Surrogate-model predictions

{"compound": "film of Lu (0001) on LaYO₃ (100)", "method": "ML-estimated r2SCAN+rVV10", "remark": "this method failed a lab check: work of separation", "ideal work of separation [J m⁻²]": 2.17}
{"compound": "film of SrMg (111) on FeRh (100)", "method": "ML-estimated r2SCAN+rVV10", "ideal work of separation [J m⁻²]": 2.98}
{"compound": "P-31c Ti3O(0001) on P42/mnm TaO2(100)", "method": "ML-estimated r2SCAN+rVV10", "ideal work of separation [J m⁻²]": 4.45}
{"compound": "film of Mo₂GaC (0001) on Ir (110)", "method": "ML-estimated r2SCAN+rVV10", "ideal work of separation [J m⁻²]": 6.14}